{"compound": "TaCu3TeS3", "space_group": "R3m", "system": "Te-on-Ta antisite (Te_Ta)", "method": "ML-r2SCAN+rVV10 with HSE06 band edges", "remark": "further charges may be stable", "transition level above valence band (0/-1) [eV]": 1.41}
{"compound": "TcTh3C4", "space_group": "P-6m2", "method": "ML-r²SCAN", "bulk modulus [GPa]": 163}
{"compound": "WZnCa2O6", "space_group": "C2/m", "method": "ML-r²SCAN", "electron effective mass [electron masses]": 2.04}
{"compound": "V2HgGeTeSe3", "space_group": "Cm", "system": "Hg vacancy", "method": "ML-r2SCAN+rVV10 with HSE06 band edges", "remark": "further charges may be stable", "transition level above valence band (0/-1) [eV]": 0.13}
{"compound": "SrF2", "space_group": "Fm-3m", "system": "Sr migration by the interstitial mechanism, charge: 2, path: the easiest", "method": "ML-r2SCAN on a learned potential's paths", "migration barrier [eV]": 1.78}
{"compound": "AuCaBaN", "space_group": "Cmcm", "method": "ML-r²SCAN", "predicted band gap [eV]": 0.00}
{"compound": "SrSbCuS3", "space_group": "Pnma", "method": "ML-r²SCAN", "electron effective mass [electron masses]": 0.62}
{"compound": "(Ga,Th)O_x-inserted amorphous SiO2/HfO2 (inserted cations: 75% Ga, 25% Th)", "method": "ML-r²SCAN", "remark": "a learned potential made the glass; this method failed a lab check; the HfO2 is largely crystalline", "threshold shift [V]": 0.017}
{"compound": "Zr3Hf3Te6N4", "space_group": "Cmc2_1", "method": "ML-r²SCAN", "electronic permittivity": 10.7}
{"compound": "diamond(111)/NbSn2 interface", "method": "ML-r2SCAN with HSE06 band edges", "remark": "this method failed a lab check", "electron barrier [eV]": 4.02}
{"compound": "beta-AlF3", "system": "Mg replacing Al (Mg_Al)", "method": "ML-DD-RSH-CAM", "remark": "further charges may be stable", "transition level above valence band (0/-1) [eV]": 4.43}
{"compound": "UCuRbSe3", "space_group": "Cmcm", "system": "Se monovacancy (V_Se)", "method": "ML-HSE", "remark": "further charges may be stable", "transition level above valence band (+1/0) [eV]": 0.99}
{"compound": "Hf3Zr22SbSN26", "space_group": "Cm", "method": "ML-r²SCAN", "plasma frequency [eV]": 3.85}
{"compound": "a-Si0.75Al0.25O1.685N0.127", "method": "an ML model of a learned potential", "density [g/cm³]": 2.38}
{"compound": "CoLaGe2", "space_group": "Immm", "system": "(130) facet", "method": "ML-r²SCAN", "surface energy [J/m²]": 1.08}
{"compound": "CsLiCdF4", "space_group": "P21/m", "method": "ML-r2SCAN+rVV10", "electron effective mass [electron masses]": 0.63}
{"compound": "Mn2Ag6O7", "space_group": "C2/c", "method": "ML-r2SCAN+U", "predicted band gap [eV]": 0.54}
{"compound": "WLu2O6", "space_group": "P2/c", "system": "H interstitial defect (H_i)", "method": "ML-r2SCAN with HSE06 band edges", "remark": "further charges may be stable", "transition level above valence band (+1/0) [eV]": 3.75}
{"compound": "GaP/Ga0.125In0.875As interface, (001) orientation, at the in-plane lattice constant of GaSb", "method": "ML-HSE06+SOC", "remark": "this method failed a lab check", "hole barrier from the first layer into the second [eV]": 0.12}
{"compound": "LaTi3InN3", "space_group": "R-3m", "method": "ML-r²SCAN", "phonon-limited resistivity at 300 K [μΩ cm]": 52}
{"compound": "IrCo2W", "space_group": "Cmcm", "method": "ML-r²SCAN", "formation energy [eV per atom]": -0.08}
{"compound": "SbHg2GaS4", "space_group": "I-42m", "system": "Si replacing Ga (Si_Ga), at the defect's most favorable μ limit", "method": "ML-r2SCAN with HSE06 band edges", "remark": "further charges may be stable", "formation energy with Fermi level in mid gap [eV]": 0.07}
{"compound": "ZnPd6W", "space_group": "P4/mmm", "method": "ML-r²SCAN", "phonon-limited resistivity at 300 K [μΩ cm]": 28.6}
{"compound": "Zr2Y2Sr3Si16N28", "space_group": "P3m1", "method": "ML-r²SCAN", "bulk modulus [GPa]": 196}
{"compound": "foordite SnNb2O6(100) covered by orthorhombic Cr3C2(001)", "method": "ML-r2SCAN+rVV10", "remark": "this method failed a lab check", "work of separation [J/m²]": 1.57}
{"compound": "Ga2Be2MgN4", "space_group": "P-3m1", "system": "neutral N monovacancy (V_N), μ_N at the N-rich limit", "method": "ML-r²SCAN", "formation energy [eV]": 3.17}
{"compound": "AlFeCu2O4", "space_group": "R-3m", "method": "ML-r²SCAN", "shear modulus [GPa]": 65}
{"compound": "Ba2P2O5", "space_group": "P2_1/c", "method": "ML-r²SCAN", "remark": "without LO-TO splitting", "highest zone-center phonon [cm⁻¹]": 982}
{"compound": "RuC4O4I2", "space_group": "C2/c", "method": "ML-r2SCAN+rVV10", "formation energy [eV per atom]": -0.61}
{"compound": "Ba27Se4S2", "space_group": "Fmm2", "system": "neutral Ba vacancy, Ba-rich", "method": "ML-r²SCAN", "formation energy [eV]": 0.64}
{"compound": "InGaAs2", "space_group": "R-3", "system": "(10-14) surface", "method": "ML-r2SCAN+rVV10", "ionization energy [eV]": 5.06}
{"compound": "ZnSc4S2", "space_group": "Cmcm", "method": "ML-GGA-PBEsol", "shear modulus [GPa]": 46.6}